All values below are estimates from a machine-learned model of what the named method would give, not calculations or measurements. Some random noise has been added.

Our ML-r²SCAN estimate of the energy of segregation (dopant at the optimal interface site minus dopant in the semiconductor) for the molybdenum interstitial at the plane of contact between PtSi (MnP type) and SiGe(110) (remark: an idealized interface) is about -1.5 eV.
The ML-r²SCAN result for the bulk-to-interface transfer energy (dopant energy at the best interface site minus that in the semiconductor) of nitrogen substituting for Si at the interface of Si(110) with an overlayer of Sr₅Ge₃ (remark: an idealized interface) is -3.80 eV.
For a system consisting of the Yb (fcc)/Si(110) interface with a single cobalt interstitial (remark: an idealized interface), the ML-r²SCAN segregation energy (energy change on moving the dopant from inside the semiconductor to its most stable interface site) is -1.8 eV.
For the interfacial segregation energy (energy at the preferred interface site, taking the semiconductor interior as zero) for the CoSi₂/SiGe(001) interface with antimony on a host lattice site (remark: an idealized interface), the ML-r²SCAN value is about -0.6 eV.
What does ML-r²SCAN give for the bulk-to-interface segregation energy of the sulfur-on-Ge substitution at the Ge(001) face beneath a layer of LaZn₅ (relaxed from COD 2233312) (remark: an idealized interface)? about -3.11 eV.
